Estimates from a network trained on simulations for known or invented materials (not calculations).

a-HfO2 with a largely disordered RuZr overlayer by ML-DFT-r2SCAN (remark: a learned potential made the glass) -> W_sep (unrelaxed) 3.89 J m-2
AuIn2 deposited on ZnTe (110) by ML-r²SCAN with HSE06 band edges (remark: this method failed a lab check) -> E_c − E_F at the interface 1.20 eV
PtSSe (space group P21/m, No. 11) by ML-DFT-HSE06 -> predicted E_gap 0.79 eV
Ir(111) on KCl(001) (rock salt structure) by ML-r²SCAN+rVV10 (remark: this method failed a lab check) -> interfacial cleavage energy 0.47 J m-2
O2Rb2Te (space group Cm, No. 8) by ML-r²SCAN+rVV10 -> isotopically pure average lattice thermal conductivity at 300 K (r2SCAN, BTE) 0.82 W m-1 K-1
ordered In0.5Ga0.5Sb (space group P-4m2, No. 115) by ML-DFT-r2SCAN -> shear modulus G 27.2 GPa
S3Sb2 (space group P21/m, No. 11), paired Sb-on-S and S-on-Sb antisites, charge: 0 by ML-DFT-r2SCAN -> ΔE for site exchange of a nearby atom pair 1.88 eV
Ca5MgSe6 (space group C2/m, No. 12), Li_{Ca} by ML-r²SCAN+rVV10 with HSE06 band edges (remark: further charges may be stable) -> E(-/0) - E_VBM 0.27 eV